ML estimates for materials that may not exist (not simulated directly)

Q: What does ML-r2SCAN+rVV10 with HSE06 band edges give for a v_Mg center in MgI2·8H2O (space group Cmce) (remark: further charges may be stable)?
A: The (+/0) donor level above the valence band is 0.95 eV.

Task: estimate the ML-r2SCAN result for KNa2Sc2TeSe6 (space group P-1).
Answer: bulk modulus 31.3 GPa

Task: estimate the ML-optB86b-vdW result for MgBiSe (space group R-3m).
Answer: estimated bandgap energy 0.00 eV

Task: estimate the ML-r2SCAN result for Mg/C site exchange in MgMnRu2C (space group P4/mmm) (charge: 0).
Answer: formation energy of a pair of neighbouring anti-site defects 3.51 eV

Q: What does ML-HSE06 + SOC give for Hg0.25Zn0.75Se/MgS on In0.375Al0.625As(001) (remark: this method failed a lab check)?
A: The valence band lineup (Hg0.25Zn0.75Se measured from MgS) is 1.65 eV.

Task: estimate the ML-r2SCAN result for LiLuF4 (space group Cmcm).
Answer: optical dielectric constant 2.10

Task: estimate the ML-r2SCANh result for Ag8Au8Al15BiO32 (space group P-4).
Answer: formation energy from the elements -2.01 eV/atom

Q: What does ML-r2SCAN give for PtPd(0001) surface (space group R-3m)?
A: The r²SCAN adsorption energy of O is 1.26 eV.

Task: estimate the ML-HSE06 + SOC result for Nb2I2O3F2 (space group Fm-3).
Answer: hole eff. mass 0.92 m_e

Q: What does ML-r2SCAN give for amorphous P0.82Li0.12W0.06 (remark: a learned potential made the glass; the modulus is about 15% above a fully relaxed glass's)?
A: The modulus of elasticity is 48.9 GPa.

Q: What does ML-HSE06 + SOC give for In0.75Al0.25As0.625P0.375/GaP0.3125Sb0.6875 on InP(001) (remark: this method failed a lab check)?
A: The valence band lineup (In0.75Al0.25As0.625P0.375 measured from GaP0.3125Sb0.6875) is -0.71 eV.

Q: What does ML-r2SCAN+rVV10 with HSE06 band edges give for the Ag (001)/SiO2 (111) (α-cristobalite type) interface?
A: The n-type SBH is 4.58 eV.